Machine-learning estimates, not calculations

* film of PtCoO2(0001) on cubic zinc sulfide (110): estimated r2SCAN+rVV10 (remark: this method failed a lab check: work of separation) work per unit area to separate the interface into two free surfaces 2.64 J/m^2
* Cmcm ScGe(111) on Fm-3m ZrN(100): estimated r2SCAN+rVV10 work per unit area to separate the interface into two free surfaces 1.86 J/m^2
* film of Sc3InN(100) on NbRu(101): estimated r2SCAN+rVV10 work per unit area to separate the interface into two free surfaces 3.68 J/m^2
* film of AuSn(10-11) on potassium bromide (100): estimated r2SCAN+rVV10 (remark: this method failed a lab check: work of separation) work per unit area to separate the interface into two free surfaces 0.4 J/m^2
* film of titanium monoxide (20-1) on molybdenum disilicide (110): estimated r2SCAN+rVV10 work per unit area to separate the interface into two free surfaces 2.74 J/m^2
* P63/mmc Cd(0001) on R-3m CuRhO2(01-12): estimated r2SCAN+rVV10 (remark: this method failed a lab check: work of separation) work per unit area to separate the interface into two free surfaces 1.38 J/m^2
* Pnma Ru2Si(010) on Fm-3m TiN(100): estimated r2SCAN+rVV10 work per unit area to separate the interface into two free surfaces 2.95 J/m^2
* Pnma PdSi(011) on Fm-3m AgBr(111): estimated r2SCAN+rVV10 (remark: this method failed a lab check: work of separation) work per unit area to separate the interface into two free surfaces 0.96 J/m^2
* film of tantalum disulfide (0001) on tungsten disilicide (101): estimated r2SCAN+rVV10 work per unit area to separate the interface into two free surfaces 1.08 J/m^2
* Pbcn Mo2C(010) on P63/mmc NiAs(10-10): estimated r2SCAN+rVV10 work per unit area to separate the interface into two free surfaces 2.85 J/m^2
* film of indium monotelluride (100) on palladium(100): estimated r2SCAN+rVV10 work per unit area to separate the interface into two free surfaces 2.36 J/m^2
* film of TiRu(111) on hafnium disulfide (0001): estimated r2SCAN+rVV10 (remark: this method failed a lab check: work of separation) work per unit area to separate the interface into two free surfaces 1.98 J/m^2
* Ni(001) on OsB2(210) (ruthenium diboride structure): estimated r2SCAN+rVV10 (remark: this method has passed no lab check, and failed one on pairs that react) reversible work per unit area to separate the interface into two free surfaces 3.91 J/m^2
* Be(0001) on Pd2Si(10−11) (Fe2P structure): estimated r2SCAN+rVV10 (remark: this method has passed no lab check, and failed one on pairs that react) reversible work per unit area to separate the interface into two free surfaces 2.56 J/m^2
* antimony(0001)–Ca-ended calcium titanate (010) interface: estimated r2SCAN+rVV10 (remark: this method failed a lab check: a work of adhesion's change between two substrates) reversible work per unit area to separate the interface into two free surfaces 0.4 J/m^2
* film of tellurium(10-10) on polar orthorhombic zirconia(100): estimated r2SCAN+rVV10 work per unit area to separate the interface into two free surfaces 0.34 J/m^2
* film of ThIr5(10-10) on TiW(111) [bcc (111)]: estimated r2SCAN+rVV10 work per unit area to separate the interface into two free surfaces 5.81 J/m^2
* film of tungsten disilicide (001) on nickel antimonide (10-10): estimated r2SCAN+rVV10 work per unit area to separate the interface into two free surfaces 1.63 J/m^2
* film of potassium hexafluorosilicate (110) on SiGe(110): estimated r2SCAN+rVV10 work per unit area to separate the interface into two free surfaces 0.27 J/m^2
* film of BST50(110) [perovskite (100)] on orthorhombic calcium stannate (010): estimated r2SCAN+rVV10 work per unit area to separate the interface into two free surfaces 2.96 J/m^2
* film of PdCoO2(0001) on trinickel silicide (111): estimated r2SCAN+rVV10 work per unit area to separate the interface into two free surfaces 4.76 J/m^2
* film of PdCoO2(01-12) on sodium bifluoride (01-12): estimated r2SCAN+rVV10 (remark: this method failed a lab check: work of separation) work per unit area to separate the interface into two free surfaces 0.59 J/m^2
* Im-3m Fe(110) on I41/a CaMoO4(112): estimated r2SCAN+rVV10 (remark: this method failed a lab check: work of separation) work per unit area to separate the interface into two free surfaces 1.18 J/m^2
* Cmc21 MoP2(021) on Im-3m Ta(110): estimated r2SCAN+rVV10 work per unit area to separate the interface into two free surfaces 4.19 J/m^2